Neural-network predictions (not calculations):

We ran ML-r2SCAN+rVV10 with HSE06 band edges on the orthorhombic PtF₄(100)/orthorhombic Ag₂GeS₃(100) interface and found that its valence band step from Ag₂GeS₃ to PtF₄ is -1.68 eV.

When a (010)-oriented CrH₁₆C₈O₂F₂ surface (P1̄) (from the bulk band edges) is calculated with ML-DFT-HSE06, the ionisation energy is 4.34 eV.

When ScNi in contact with Cd₂SeTe(110) is calculated with ML-r2SCAN with HSE06 band edges (remark: this method failed a lab check), the barrier height ΦBn is -0.37 eV.

When a (0001)-oriented LaSn₆N₉ surface (P3̄1m) is calculated with ML-DFT-PBEsol, the ionisation energy is 3.48 eV.

We ran ML-r2SCAN+rVV10 with HSE06 band edges on Pm-3m ScAl3(100) on R-3c ScBO3(10-14) (remark: this method failed a lab check) and found that its barrier height ΦBn is 1.46 eV.

When C₄₉-TiSi₂ in contact with GaSb(001) is calculated with ML-DFT-r2SCAN, the interfacial energy γ is 1.06 J/m2.

We ran ML-r2SCAN+U on MgSiTeO₆ (P3̄1c) (temp. 300 K) and found that its phonon thermal conductivity of the isotopically pure crystal is 15.3 W/(m K).

We ran ML-HSE06+SOC on Zn₀.₆₈₇₅Cd₀.₃₁₂₅S₀.₈₁₂₅Se₀.₁₈₇₅/GaAs₀.₅₆₂₅P₀.₄₃₇₅ on Al₀.₈₁₂₅Ga₀.₁₈₇₅As(001) (remark: this method failed a lab check) and found that its valence band step from GaAs₀.₅₆₂₅P₀.₄₃₇₅ to Zn₀.₆₈₇₅Cd₀.₃₁₂₅S₀.₈₁₂₅Se₀.₁₈₇₅ is -1.16 eV.

We ran ML-DFT-r2SCAN on Y₃Ir₂Ge₃ (C2/m) and found that its estimated E_gap is 0.00 eV.

When N on the H site in C₂₀H₁₆N₂ (P2₁) (defect formation energy minimized over growth conditions) is calculated with ML-r2SCAN with HSE06 band edges (remark: further charges may be stable), the formation energy (EF = Eg/2) is 0.51 eV.

When Mg₃WO₆ (R3̄) is calculated with ML-r2SCAN+U, the static relative permittivity is 20.0.

We ran ML-DFT-r2SCAN on a (211)-oriented YV surface (Pm3̄m) and found that its work function is 3.08 eV.